Predictions of a model fitted to DFT for real and hypothetical materials (not simulated directly):

C10H19BrO6 in P1
functional: ML-r2SCAN+rVV10
G: 6 GPa

Zn2CdTe3 in Cc
functional: ML-evGW0
estimated band-gap energy: 2.3 eV

Cu2RaS2 in Pnma
functional: ML-DFT (r2SCAN)
electron band mass: 0.4 m₀

BaY2Si2O7F2 in P-1
functional: ML-DFT (r2SCAN)
clamped-ion dielectric permittivity ε(∞): 3.0

GeTeO5 in P-3c1
functional: ML-r2SCAN+rVV10
enthalpy of formation: -1.3 eV per atom

C7H13As3O5 in P21
functional: ML-hybrid DFT (HSE06)
estimated band-gap energy: 5.4 eV

a-SiO2/(Nd,Al)Ox/a-HfO2 (Nd:Al = 75:25 in the interlayer)
functional: ML-DFT (r2SCAN)
remark: a learned potential made the glass; this method failed a lab check; the HfO2 is largely crystalline
shift in threshold voltage: -0.46 V

Na2N2O3·H2O(210) slab in Pbcm, from the bulk band edges
functional: ML-hybrid DFT (HSE06)
IP: 7.0 eV

magnesium pyrophosphate (Mg2P2O7) in P-6m2
functional: ML-DFT (r2SCAN)
G: 59 GPa

AlRbK6Se5 in R-3
functional: ML-DFT (r2SCAN)
clamped-ion dielectric permittivity ε(∞): 3.3

a-Si–Na–O–N (30.3 at.% Si, 10.6 at.% Na, 45.5 at.% O and 13.6 at.% N)
functional: ML-r2SCAN+rVV10
remark: a learned potential made the glass
density: 2.5 g/cc

a-Ti26.5Zn5.2Nb1.4Te1.7O65.2
functional: ML-r2SCAN+rVV10
remark: a learned potential made the glass
density: 4.3 g/cc

U2Np3K5Se4S6O40 in Cm
functional: ML-DFT (r2SCAN)
low-frequency dielectric constant: 9

Pd9Hf2Sc in P4/mmm
functional: ML-DFT (r2SCAN)
enthalpy of formation: -0.9 eV per atom

Ti4CAs2P in Cmmm
functional: ML-DFT (r2SCAN)
compression modulus: 152 GPa

a-GeSiAsS (atomic ratio Ge:Si:As:S = 18:5:20:57)
functional: an ML model of a learned potential
density: 2.8 g/cc

amorphous Si68Zr12Ge10Mn10 oxide
functional: ML-r2SCAN+rVV10
remark: a learned potential made the glass
density: 2.9 g/cc

NiB on ZnO(000-1)
functional: ML-r2SCAN with HSE06 band edges
remark: this method failed a lab check
n-type SBH: -0.1 eV

Co3Pt13Zn2 in Cmmm, (313) surface
functional: ML-RPBE
RPBE adsorption energy of Cl: -0.6 eV

AcCu2Y2 in P4/mbm
functional: ML-DFT (r2SCAN)
enthalpy of formation: -0.1 eV per atom

CaZr0.75Sn0.25O3/KTa0.75Nb0.25O3 on SrTiO3(001)
functional: an ML model of a dielectric-dependent hybrid+SOC
remark: this method failed a lab check
conduction band step from CaZr0.75Sn0.25O3 to KTa0.75Nb0.25O3: -2.8 eV

Pt4Ni3Co3(10-10) slab in P31c
functional: ML-DFT (r2SCAN)
work function Φ: 5.0 eV

CuScTeS in P21/c
functional: ML-HSE06 with spin-orbit coupling where it matters, averaged at 300 K
HSE06 mean hole effective mass mh*: 0.4 m₀

AlBi2Mo3O9 in P-31m, neutral O vacancy, O-rich
functional: ML-hybrid DFT (HSE06)
formation enthalpy: 4.4 eV